Predictions of a model fitted to DFT for real and hypothetical materials (not calculations).

SnInO3 (P63/mmc) | ML-r²SCAN+U | compression modulus: 147 GPa
Li₂Sr₂O(SO₄)₂ (P4₂, no. 77) | ML-HSE06 | estimated energy gap: 6.75 eV
amorphous Al45Zr41Hf14 oxide | ML-r²SCAN (remark: a learned potential made the glass) | static relative permittivity: 16.4
Ca₃Mo₃O₈ (C2/m, no. 12) | ML-HSE06 | optical dielectric constant: 5.07